A fitted model's guesses for materials that may not exist:

Task: estimate the ML-r2SCAN result for Sr₆Cr₂In₆Bi₁₂O₃₉ (Pmm2).
Answer: static dielectric constant 27.5

Task: estimate the ML-r2SCAN result for Fe-Ni-Al metallic glass (17 at.% Ni and 6 at.% Al, balance Fe) (remark: a learned potential made the glass).
Answer: formation energy 0.04 eV/atom

Q: What does ML-r²SCAN+rVV10 give for a-SiAlCaON (20.4 at.% Si, 12.3 at.% Al, 9.8 at.% Ca, 34.5 at.% O and 23 at.% N) (remark: a learned potential made the glass)?
A: The formation energy is -2.37 eV/atom.

Q: What does ML-r2SCAN give for a-Te-Si-Ge (24 at.% Si and 21 at.% Ge, balance Te) (remark: a learned potential made the glass)?
A: The static dielectric constant is 16.1.

Task: estimate the ML-r2SCAN result for the a-SiO₂/a-HfO₂ interface with Pb–Y oxide interlayer (cation ratio 75:25) (remark: a learned potential made the glass; this method failed a lab check; the HfO2 is largely crystalline).
Answer: threshold shift -0.797 V

Task: estimate the ML-r2SCAN result for SrCd₂Ir₆Pd₆C₄ (P6/mmm).
Answer: formation energy -0.09 eV per atom

Q: What does ML-r²SCAN+rVV10 give for Rb₂Ir₂RhSn₂Te₉ (Fmmm)?
A: The bulk modulus is 30.5 GPa.

Task: estimate the ML-r²SCAN with hybrid band edges result for a-Be₀.₉Sm₀.₁O₁.₀₅ on top of 4H-SiC (remark: a learned potential made the glass; this method failed a lab check; 4f levels left out).
Answer: electron barrier 1.67 eV

Task: estimate the ML-r²SCAN+rVV10 result for LuS(100)/Sb₂Te₃(0001) (remark: this method failed a lab check).
Answer: work of separation 0.91 J/m²

Q: What does ML-r2SCAN give for Y₅Sc₅ZnRu (Cmc2₁)?
A: The shear modulus is 25.1 GPa.

Task: estimate the ML-r²SCAN+rVV10 result for K2Ba2CaAsP5 (P4/nmm).
Answer: hole mass 1.07 m_e

Task: estimate the ML-r²SCAN+rVV10 result for Cs₂Ag₂ZnAs₂(001) (C2/m).
Answer: surface energy 0.26 J/m²

Q: What does ML-PBEsol+U give for SnTaNbO₆ (Cc)?
A: The electronic permittivity is 5.82.

Task: estimate the ML-HSE06 result for Bi₃LaS₆ (R3̄).
Answer: electronic permittivity 8.1

Q: What does ML-r²SCAN+U give for O and As on each other's sites in Bi3AsO7 (P-1) (charge: 0)?
A: The energy to exchange two nearby atoms is 7.25 eV.

Task: estimate the ML-r2SCAN result for NaPt₄Zn₁₂ (Im3̄).
Answer: shear modulus 31.1 GPa